Sr4Bi3Co in Pmm2
functional: ML-r²SCAN
interband ε2 (5 eV): 6.63

orthorhombic CaP6Ru6Sr2 in Immm, No. 71
functional: ML-r²SCAN
interband ε2 (5 eV): 7.30

monoclinic GaLa2Pt2 in C2/c, No. 15
functional: ML-r²SCAN
interband ε2 (5 eV): 9.2

YTi2Sn in Cmcm
functional: ML-r²SCAN
interband ε2 (5 eV): 7.67

monoclinic Cr2Ni2Pt in C2/m, No. 12
functional: ML-r²SCAN
interband ε2 (5 eV): 7.10

monoclinic CuIrTe4 in P2/m, No. 10
functional: ML-r²SCAN+rVV10
interband ε2 (5 eV): 7.39

trigonal As4Ba3Cu2Mn4Pd7 in P3m1, No. 156
functional: ML-r²SCAN
interband ε2 (5 eV): 6.06

tetragonal Ba2IrN in P4/mmm, No. 123
functional: ML-r²SCAN+rVV10
interband ε2 (5 eV): 3.42

monoclinic AgPt2Sc8 in C2/m, No. 12
functional: ML-r²SCAN
interband ε2 (5 eV): 7.40

monoclinic Au4Ca18In3Ni2 in Cm, No. 8
functional: ML-r²SCAN
interband ε2 (5 eV): 3.60

monoclinic Ag3Au2Pd2 in C2/m, No. 12
functional: ML-r²SCAN
interband ε2 (5 eV): 4.56

monoclinic Ga5Hf4Ni2 in P2/m, No. 10
functional: ML-r²SCAN
interband ε2 (5 eV): 10.8